Machine-learned estimates follow: all values approximate what the named method would give, and none is a calculation or measurement. Some random noise has been added.

The neutral-state binding energy that ML-predicted HSE06 assigns to the 1NN complex of the Nb-on-Si substitution with an interstitial Nb atom in Si is 1.7 eV.
Within the ML-predicted HSE06 approximation, the incremental binding energy (separate cluster and interstitial minus the combined complex, all neutral) for the dopant-decorated vacancy In2V in Ge (Fd-3m) after capturing the F interstitial takes the value 2.2 eV.
ML-predicted HSE06 neutral-pair binding energy for Pd substituting for Ge with substitutional Co on the Si site as its nearest neighbour in SiGe (F-43m): about 0.2 eV.
Density functional theory with ML-predicted HSE06 puts the pairing energy (isolated neutral defects minus neutral pair, positive if bound) for substitutional Sr on the Si site as a nearest neighbour of As at a site normally held by Si in SiGe, ordered as zinc blende (the real alloy is random) at about 1.4 eV.
For the neutral-pair binding energy (positive when the pair is more stable than its separate neutral parts) for the Na-on-Si substitution in the first coordination shell of the H interstitial in Si, the ML-predicted HSE06 value is 2.63 eV.
